To the reader: each result here is what a machine-learned model estimates the named functional would give, not a calculation or measurement. Some random noise has been added.

For the Zr(0001)/Hf-ended HfB2(0001) (aluminium diboride structure) interface after the addition of 8.4 atoms of Zr per square nanometre (remark: this method has passed no lab check, and failed one on pairs that react), we find the ML-estimated r2SCAN+rVV10 work of separation (relaxed separated slabs minus the joined interface, per unit area, with the impurity on its preferred side) to be 3.6 J/m2.
The entry for an added Mn atom on top of the layer and an extra Ti atom on the monolayer on neighbouring sites in monolayer WSe2 records the ML-estimated HSE06 pair binding strength (energy by which the neutral pair lies below its separate neutral constituents) as 3.31 eV.
The entry for the Pd(111)/A-type sesquioxide-type La2O3(0001) boundary decorated with 3/4 ML of S (remark: this method failed a lab check: a work of adhesion's change between two substrates) records the ML-estimated r2SCAN+rVV10 interfacial work of separation as about 0.6 J/m².
For one H atom in place of a host As atom immediately neighbouring the Ga_B substitutional defect in BAs, we find the ML-estimated HSE06 pairing energy (isolated neutral defects minus neutral pair, positive if bound) to be 1.57 eV.
In the case of the Re(0001)/wolframite-type MgWO4(-111) interface after the addition of F at an areal density of 12.0 nm^-2 (remark: this method failed a lab check: a work of adhesion's change between two substrates), the relaxed adhesion energy (work per area to split the interface, minimized over which surface keeps the impurity) from ML-estimated r2SCAN+rVV10 is about 0.51 J/m2.
ML-estimated r2SCAN puts the relaxed work of separation for the Ir(001)/RuB2(110) (ruthenium diboride structure) interface with 4.6e14 H atoms per square centimetre (remark: not checked against measurements) at 3.4 J/m².
The ML-estimated HSE06 prediction for the neutral complex binding energy of interstitial Sc immediately neighbouring Si substituting for O in Ga2O3 (C2/m) is about 0.57 eV.
Q: What is the ML-estimated HSE06 neutral binding energy (referenced to the two isolated neutral defects, positive if pairing is favoured) for the N interstitial and an empty S lattice site in adjacent positions in the bulk 2H-WS2 lattice? A: 3.5 eV.
The ML-estimated HSE06 functional places the neutral-pair binding energy for Ti at a site normally held by Cd directly beside an extra Li atom between lattice sites in zinc-blende CdTe at about 0.4 eV.
Method: ML-estimated r2SCAN; property: dopant segregation energy; structure: substitutional B on the Ge site at an interface site in the TaAl3/Ge(110) stack (remark: an idealized interface); value: -0.2 eV.
Going by ML-estimated r2SCAN, the segregation energy (energy change on moving the dopant from inside the semiconductor to its most stable interface site) for an interface between V3Ge and SiGe(110) containing the Ti interstitial (remark: an idealized interface) should be -2.02 eV.
Modelling a film of Sc(0001) on B-ended HfB2(0001) (aluminium diboride structure) with C at an areal density of 5.0 nm^-2 at the interface (remark: this method has passed no lab check, and failed one on pairs that react) with ML-estimated r2SCAN+rVV10, one finds that the relaxed work of separation (impurity left on the energetically preferred surface) is 4.6 J/m2.
At the ML-estimated r2SCAN+rVV10 level, the relaxed interfacial work of separation for Pd(001) on rock salt-type TiN(001) with 12.6 atoms of Cl per square nanometre where the two meet (remark: this method has passed no lab check, and failed one on pairs that react) is 2.07 J/m2.
For germanium containing N at an interstitial site attached to a vacancy with three Ga on neighbouring lattice sites, we find the ML-estimated HSE06 attachment energy (one extra neutral interstitial joining a neutral cluster, positive if bound) to be 4.5 eV.
